Approximate values: calculated results with some random noise added.

Estimated binding energy (positive if they attract) (between neutral defects) for the carbon-vacancy pair (C_{N}–V_{N}) in β-Si3N4 (No. 176) (approximate DFT-HSE06): about 2.23 eV.
The approximate DFT-HSE06 data give the binding energy (positive if they attract) (between neutral defects) for the copper-silicon pair (Cu_{Ga}–Si_{Ga}) in zinc-blende GaAs as about 1.21 eV.
Applied to the gallium-zinc pair (Ga_{As}–Zn_{Ga}) in ZB GaAs, approximate DFT-HSE06 gives the binding energy (positive if they attract) (between neutral defects) as 1.4 eV.
For the binding energy (positive if they attract) (between neutral defects) for the lanthanum-vacancy pair (La_{Zr}–V_{O}) in ZrSiO4 (No. 141), the approximate DFT-HSE06 value is about 3.49 eV.
Approximate DFT-HSE06 puts the binding energy (positive if they attract) (between neutral defects) for the scandium-vacancy pair (Sc_{Al}–V_{Al}) in w-AlN (remark: Sc_Al–v_Al can rearrange into a lower defect; v_Al can rearrange into a lower defect) at -0.2 eV.
Question: For the carbon-hydrogen pair (C_{Si}–H_{i}) in 4H-SiC, what is the binding energy (positive if they attract) (between neutral defects) in approximate DFT-HSE06? Answer: about 2.3 eV.
Evaluating the binding energy (positive if they attract) (between neutral defects) for the silicon-silicon pair (Si_{Al}–Si_{Al}) in α-Al2O3 with approximate DFT-HSE06 gives about 2.1 eV.
The binding energy (positive if they attract) (between neutral defects) for the silicon-silicon pair (Si_{Hf}–Si_{Hf}) in hafnium zirconium oxide (HfZrO4) (No. 7, ordered arrangement of the alloy atoms), according to approximate DFT-HSE06, is 0.93 eV.
The entry for the hydrogen-hydrogen pair (H_{i}–H_{i}) in BN (No. 216) records the approximate DFT-HSE06 binding energy (positive if they attract) (between neutral defects) as 3.86 eV.
For the germanium-silicon pair (Ge_{Si}–Si_{C}) in 4H-SiC (remark: Ge_Si–Si_C(0) can rearrange into a lower defect), the approximate DFT-HSE06 binding energy (positive if they attract) (between neutral defects) is about -0.24 eV.
The short answer is that the approximate DFT-HSE06 binding energy (positive if they attract) (between neutral defects) for the fluorine-hydrogen pair (F_{O}–H_{i}) in indium gallium zinc oxide (InGaZnO4) (No. 10, ordered arrangement of the alloy atoms) is 0.00 eV.
Density functional theory with approximate DFT-HSE06 puts the binding energy (positive if they attract) (between neutral defects) for the zirconium-sodium pair (Zr_{Si}–Na_{i}) in α-quartz SiO2 (No. 154) at 1.01 eV.
For S on Ge's site next to a vacancy of Ge in diamond-cubic Ge (Fd-3m), we find the approximate DFT-HSE06 binding energy (positive if they attract) (between neutral defects) to be 2.8 eV.
For Al on Si's site next to P on Si's site in diamond cubic Si (Fd-3m), the binding energy (positive if they attract) (between neutral defects) expected from approximate DFT-HSE06 is about 1.95 eV.
